A fitted model's guesses for known or invented materials (not calculations):

With ML-r2SCAN+rVV10, we obtain for BiPSe2F6 (Pnna) a mean electron mass of 1.51 m_e.
Calculations on cubic ZnGa2O4(100) on top of chalcopyrite AgGaTe2(101) with ML-r2SCAN+rVV10 with HSE06 band edges yield a valence offset (film less substrate) of -3.40 eV.